Surrogate-model predictions

Co2Al9 (101) [P21/c] on top of Y2C (0001) [R-3m] by estimated r2SCAN+rVV10 -> W_sep 2.57 J/m2
Pt2Si (101) [I4/mmm] on top of CaGeN2 (110) [I-42d] by estimated r2SCAN+rVV10 (remark: this method failed a lab check: work of separation) -> W_sep 1.97 J/m2